# Estimates from a network trained on simulations for known or invented materials (not calculations)

ML-r2SCAN+U gives Rb4Ba4Hf3Si3Te9O9 (Pmm2) (at 300 K) a phonon thermal conductivity of the isotopically pure crystal of 1.16 W/m-K.
ML-r2SCAN+rVV10 gives Sr2CaSb2 (Pnma) (temperature: 300) an average lattice thermal conductivity κL at 300 K without isotope scattering (Boltzmann transport equation, r2SCAN) of 0.75 W/m-K.